At the ML-r²SCAN level, LiPr4Sn8 (Pmm2) (remark: 4f levels left out) shows an estimated band gap of 0.00 eV.

At the ML-PBEsol level, the (1-21) facet of Ti2In3Co2Rh (P-1) shows a surface energy of 1.45 J/m2.